Estimates, from a fitted model

Table. ML-estimated enthalpy of formation from the elements [eV/at.].
Sr4P3F23: -3.5
Nd5BrO7: -3.6
Cr7Pd3: 0.00
TlCl3: -0.8
Te2Zn: -0.34
PrSi6: -0.20
Br3I6Pb3Tb: -1.0
Ca2Hg2OF6: -2.7
CsCeCl4: -2.6
K2DyCo2ClO5: -2.1
LiNbS3: -1.2
Zr2Tl5S4Cl9: -1.4
Li3Ge: -0.36
Rb3Na2AlO4: -2.0
V0.97Sb1.8P0.2: -0.22
Cd3I2Cl4: -1.1
Hf0.7Zr0.3Ni1.009Sn: -0.73
Rb2NaGdCl6: -2.4
Ag3P: 0.03
LaMn2: -0.03
Si2OCl5 (P21/c): -1.7
Mn2W: 0.00
RuPb (P63/mmc): 0.18
Pb2SeBr2 (R-3m): -0.75